# Properties predicted by machine learning (not calculations)

## Sn impurity in Ta at T = 600 K
ML-r2SCAN meta-GGA results
free energy of solute segregation to grain boundaries: -0.4 eV

## TiN(001)–ZrO2(001) (tetragonal zirconia structure) interface
ML-r2SCAN+rVV10 with HSE06 band edges results
Schottky barrier to the conduction band: 0.9 eV

## Ga4Cu2Sr3 (space group C2/m), (100)-oriented surface
ML-r2SCAN meta-GGA results
work function Φ: 2.7 eV

## Al3BC3 (space group P6_3cm)
ML-r2SCAN meta-GGA results
hole effective mass m_h*: 1.6 m₀

## Pt5Ta2Zr2Mg (space group Cm), (001)-oriented surface
an ML model of the study of adsorption in HSE06 (starting from r2SCAN's structures) results
HSE06 adsorption energy of H: -0.7 eV

## Cd2HgSe3 (space group Cc), In_Cd center
ML-HSE06 hybrid DFT results
remark: further charges may be stable
(+1/0) thermodynamic transition level above the valence band edge: 0.9 eV

## Sm2OSe2 (space group Pnma), (100)-oriented surface, from the bulk band edges
ML-HSE06 hybrid DFT results
remark: 4f levels left out
ionization potential: 5.4 eV

## glassy Ge17Si7Sb31Se45 (at.%)
an ML model of a learned potential results
mass density ρ_m: 4.8 g/cm³

## IrO2(110)–1L WS2 interface
ML-r2SCAN+rVV10 results
ideal work of separation (unrelaxed): 0.5 J m⁻²

## V6PtRu (space group P4/nmm)
ML-r2SCAN meta-GGA results
formation enthalpy: -0.4 eV/atom

## W2TiO6 (space group P4_2/mnm), (101)-oriented surface
ML-r2SCAN meta-GGA results
work function Φ: 4.3 eV

## amorphous Si78Al11Ti11 oxide
ML-r2SCAN meta-GGA results
remark: a learned potential made the glass
formation energy E_f: -3.0 eV/atom